These calculated values have been blurred a little, so none is exact

{"compound": "polar orthorhombic hafnium dioxide", "space_group": "Pca2_1, No. 29", "system": "(Mg_Hf–Sr_Hf) defect complex", "method": "approximate DFT-HSE06", "remark": "the host may rearrange around Mg_Hf–Sr_Hf(0); the host may rearrange around Mg_Hf(0)", "binding energy (positive if they attract) (Mg_Hf(0) + Sr_Hf(0) → Mg_Hf–Sr_Hf(0)) [eV]": 1.8}
{"compound": "ordered Hf0.5Zr0.5O2", "space_group": "Pc, No. 7", "system": "(Sc_Hf–V_O) defect complex, ordered alloy", "method": "approximate DFT-HSE06", "binding energy (positive if they attract) (Sc_Hf(0) + v_O(+2) → Sc_Hf–v_O(+2)) [eV]": 0.56}
{"compound": "β-gallia", "system": "(Al_Ga–C_O) defect complex", "method": "approximate DFT-HSE06", "remark": "Al_Ga–C_O(+4) has rearranged away from the named sites", "binding energy (positive if they attract) (Al_Ga(0) + C_O(+4) → Al_Ga–C_O(+4)) [eV]": -0.13}